Machine-learning estimates for known or invented materials (not simulated directly):

## VP2S7 (C2, No. 5)
ML-r2SCAN+rVV10 results
log moment slope with log volume: 0.23

## LaMn4V5Pt3Rh3 (Cmm2, No. 35)
ML-r²SCAN results
log moment slope with log volume: 1.05

## Y4Mn7Si6 (Im-3m, No. 229)
ML-r²SCAN results
log moment slope with log volume: 0.91

## GdBaNi4 (Cm, No. 8)
ML-r²SCAN results
log moment slope with log volume: 0.25

## Ti2InRu4Au2 (P-1, No. 2)
ML-r²SCAN results
log moment slope with log volume: 5.20

## SrNiAs2O7 (P21/c, No. 14)
ML-r2SCAN+U results
log moment slope with log volume: 0.02

## Ti2Co2Ni4B2Mo (P63/mmc, No. 194)
ML-r²SCAN results
log moment slope with log volume: 4.66

## Cr3AuAl4 (Pmmm, No. 47)
ML-r²SCAN results
log moment slope with log volume: 1.14